Values estimated by a neural network for real and hypothetical materials (not calculations):

| Crystal | Space group | Theory | Calculated density [g/cm^3] |
|---|---|---|---|
| Hg7 O45 Pb14 Ra7 Sc2 | Cm | ML-DFT-r2SCAN | 9.1 |